Crystal, Symmetry, Case, Theory, Remark, Result
Y2AlPt, Amm2, -, ML-r2SCAN meta-GGA, -, plasma frequency 3.40 eV
BeNbFe₂, "P1̄, no. 2", -, ML-r2SCAN meta-GGA, -, heat of formation 0.02 eV atom⁻¹
(111) Nb₂Al surface, "I4/m, no. 87", -, ML-r2SCAN meta-GGA, -, E_surf 2.35 J/m²
Fe₃Cu₂AgS₁₂, "P2/m, no. 10", -, ML-HSE06 hybrid DFT, -, estimated band gap 0.00 eV
a-Ta₀.₈La₀.₂O₁.₉₇N₀.₂₂ in contact with GaN, -, -, ML-r²SCAN with hybrid band edges, a learned potential made the glass; this method failed a lab check, conduction band offset (Ta₀.₈La₀.₂O₁.₉₇N₀.₂₂ relative to GaN) 1.21 eV
amorphous Sb7Ga5Te75Se13, -, -, ML-r²SCAN+D3, a learned potential made the glass, energy of formation per atom 0.02 eV atom⁻¹
Y₃Ga₄Sn₄, "I4̄3m, no. 217", -, ML-r2SCAN meta-GGA, -, K_0 64 GPa
Ag₈Bi₈Se₁₄S, "Fd3̄m, no. 227", T = 300 K, ML-r2SCAN meta-GGA, -, κ_L (isotopically pure) 0.45 W/(m·K)
tetragonal HfO₂(100) with a cubic NiSi₂(111) overlayer, -, -, ML-r²SCAN+rVV10 with HSE06 band edges, this method failed a lab check, Schottky barrier to the conduction band 1.87 eV
vanadium(IV) telluride, "C2/m, no. 12", "vacancy-mediated tellurium self-diffusion, path: the easiest", ML-r²SCAN+rVV10 on a learned potential's paths, -, E_m 0.77 eV
Hf3Re on amorphous HfO2, -, -, ML-r2SCAN meta-GGA, a learned potential made the glass; this method failed a lab check, effective work function 3.47 eV
KCdBr3, Pnma, "(011) surface, from the bulk band edges", ML-r²SCAN+rVV10, -, ionization potential 6.95 eV